Estimated by a model fitted to DFT

Q: What does estimated r2SCAN+rVV10 give for a LaSn3(110)/rhombohedral Al2O3(01-12) junction (remark: this method failed a lab check: work of separation)?
A: The work of separation is 0.79 J/m².

Q: What does estimated r2SCAN+rVV10 give for a MgAg(110)/Be(10-11) junction?
A: The work of separation is 2.09 J/m².

Task: estimate the estimated r2SCAN+rVV10 result for a LiPd(0001)/AlGaN2(110) [wurtzite (10-10)] junction (remark: this method failed a lab check: work of separation).
Answer: work of separation 2 J/m²

Q: What does estimated r2SCAN+rVV10 give for Sr(001) on BeAl2O4(100) (remark: this method failed a lab check: a work of adhesion's change between two substrates)?
A: The work of separation is 2.1 J/m².

Q: What does estimated r2SCAN+rVV10 give for an Ag2BaSnS4(001)/RuSb2(010) junction?
A: The work of separation is 0.57 J/m².

Q: What does estimated r2SCAN+rVV10 give for a VIr3(100)/SiS2(010) junction (remark: this method failed a lab check: work of separation)?
A: The work of separation is 2.77 J/m².

Task: estimate the estimated r2SCAN+rVV10 result for a HoS(100)/CaTiO3(010) junction (remark: this method failed a lab check: work of separation).
Answer: work of separation 2.63 J/m²

Task: estimate the estimated r2SCAN+rVV10 result for Fm-3m HoTe(100) on C2/m Ga2O3(100) (remark: this method failed a lab check: work of separation).
Answer: work of separation 0.84 J/m²

Task: estimate the estimated r2SCAN+rVV10 result for a Ni3Se2(11-20)/CrO2(101) junction.
Answer: work of separation 2.31 J/m²

Task: estimate the estimated r2SCAN+rVV10 result for a LaBi(100)/TiS3(101) junction (remark: this method failed a lab check: work of separation).
Answer: work of separation 0.7 J/m²

Task: estimate the estimated r2SCAN+rVV10 result for P21/m ZrTe3(001) on I-42d ZnSnAs2(110) (remark: this method failed a lab check: work of separation).
Answer: work of separation 0.38 J/m²

Task: estimate the estimated r2SCAN+rVV10 result for a Nb3Sn(100)/HfTe5(010) junction.
Answer: work of separation 1.79 J/m²

Task: estimate the estimated r2SCAN+rVV10 result for Pm-3m NdCd(100) on Pm-3m BaZrO3(100) (remark: this method failed a lab check: work of separation).
Answer: work of separation 1.68 J/m²

Task: estimate the estimated r2SCAN+rVV10 result for a SrGa4(101)/TiB2(10-11) junction.
Answer: work of separation 2.47 J/m²

Q: What does estimated r2SCAN+rVV10 give for a Ga2AsP(112) [zincblende (110)]/AlSb(110) junction?
A: The work of separation is 0.8 J/m².

Q: What does estimated r2SCAN+rVV10 give for Pm-3m ScPt3(110) on P21/m ZrTe3(10-1)?
A: The work of separation is 2.51 J/m².

Task: estimate the estimated r2SCAN+rVV10 result for a MgPd(100)/LiGa(100) junction.
Answer: work of separation 3.38 J/m²

Task: estimate the estimated r2SCAN+rVV10 result for P63/mmc Co(10-10) on P4/nmm LaOF(100) (remark: this method failed a lab check: work of separation).
Answer: work of separation 1.42 J/m²

Task: estimate the estimated r2SCAN+rVV10 result for an YB6(111)/Al(111) junction.
Answer: work of separation 1.75 J/m²

Q: What does estimated r2SCAN+rVV10 give for P6/mmm FeSn(20-21) on P6/mmm TaB2(10-11)?
A: The work of separation is 2.39 J/m².

Task: estimate the estimated r2SCAN+rVV10 result for a Zr3Te(100)/YPd3(100) junction.
Answer: work of separation 3.42 J/m²

Task: estimate the estimated r2SCAN+rVV10 result for a Nb2GaC(0001)/TeO3(01-12) junction (remark: this method failed a lab check: work of separation).
Answer: work of separation 8.32 J/m²

Q: What does estimated r2SCAN+rVV10 give for a Pt2Ge(10-11)/SnO2(110) junction (remark: this method failed a lab check: work of separation)?
A: The work of separation is 1.84 J/m².

Task: estimate the estimated r2SCAN+rVV10 result for La(001) on B-terminated TaB2(0001) (remark: this method has passed no lab check, and failed one on pairs that react).
Answer: work of separation 3.65 J/m²